Rough figures, taken from calculations and perturbed at random.

Q: What is the approximate r2SCAN+rVV10 with HSE06 band edges Schottky barrier Φn for the Pt (111)/single-layer MoS₂ junction (remark: this method failed a lab check: a barrier's change between two contacts, against spectra)? A: 1.1 eV.
The approximate r2SCAN+rVV10 with HSE06 band edges prediction for the hole barrier from the bottom layer into the top layer of a bilayer with PtTeSe on top of HfS₂ (remark: this method failed a lab check: barrier for holes) is about -1.11 eV.
With the approximate HSE06 functional, the E_bind (positive means attraction) for neutral defects for the Hf_Al-F_O associate in α-Al₂O₃ (R-3c, #167) works out to about 1.5 eV.
If you need the E(Ge site, interior of Ge) − E(main interface site) for S_Ge or S_Si at the Ge/Si(110) interface (1.59 x 10^14 cm^-2), approximate r²SCAN gives about -0.02 eV.
The approximate r²SCAN number for the upper bound on the 3D migration barrier of interstitial As diffusion in bulk 2H-WSe₂ (q=0, unpaired electrons: 1) is 2.86 eV.
The E_seg (relative to bulk GaAs) obtained with approximate r²SCAN for F as an interstitial at the interface of In0.5Ga0.5P on GaAs(001) (0.78×10¹⁴ per cm²) is about -0.3 eV.
If you need the E_rel (Ge site, Si₀.₇₅Ge₀.₂₅ atomic layer 2, main interface site = 0) for a substitutional Mg impurity (Ge or Si site) at the Si₀.₇₅Ge₀.₂₅-on-Si(110) interface (1.19 x 10^14 cm^-2) (remark: another sort of site lies lower; the alloy is an ordered stand-in), approximate r²SCAN gives about 0.07 eV.
For F on O's site next to interstitial O in HfO2 (Pca21) (remark: the host may rearrange around F_O–O_i(+1)), the E_bind (positive means attraction) for F_O⁺ + Oᵢ⁰ -> (F_O-Oᵢ)⁺ at the approximate r²SCAN level of theory is about 0.39 eV.
According to approximate r2SCAN+rVV10, the ideal work of separation (unrelaxed) for monolayer GaSe on Co(0001) equals about 0.81 J/m2.
[approximate r2SCAN+rVV10] The ideal work of separation for P-3m1 MgAl2C2(10-11) on I4/mmm BaO2(110) is about 0.36 J/m2.
At the approximate PBE0 level, the (+/-) charge transition level above the VBM for an O_N center in wurtzite AlN is 5.9 eV.
